1. Ba$_4$SiRu$_3$O$_{12}$ [R$\bar{3}$m]: ML-r²SCAN transverse sound velocity 2.81 km/s
2. La$_2$Pd$_2$Cu [Immm]: ML-r²SCAN Fermi-level DOS including spin-orbit effects 0.67 per eV per atom
3. CoPtO$_3$ [Cmmm]: ML-r²SCAN cohesive energy E$_c$ 4.59 eV per atom
4. Ba$_2$Ni$_4$Ga$_3$Sn [P$\bar{4}$m2]: ML-r²SCAN ρλ product along the best axis 11.8 ×10⁻¹⁶ Ω m²
5. LaAg$_2$Si$_2$ [I4/mmm]: ML-r²SCAN energy width ΔE of the hyperbolic window 0.000 eV
6. Na2V(AsO4)F2 [P-1]: ML-r2SCAN+U maximum local magnetic moment 1.39 Bohr magnetons
7. Sr$_3$Cu$_2$Sc$_2$Se$_5$Ba$_2$ [I4/mmm]: ML-r²SCAN dE_g/dP -16 meV/GPa
8. SrNb$_2$O$_6$ (strontium metaniobate) [P$\bar{3}$1m]: ML-r²SCAN electron effective mass in the ab plane 3.6 m_0